Surrogate-model predictions for possibly hypothetical materials (not calculations):

formula	symmetry	method	result
Cs1 Fe1 O6 Ti2	Immm, no. 71	ML-r2SCAN+U	mean atomic volume 15.2 A^3/atom
Ca1 O8 P2 Ti1	C2/c, no. 15	ML-DFT (r2SCAN)	density 3.17 g/cc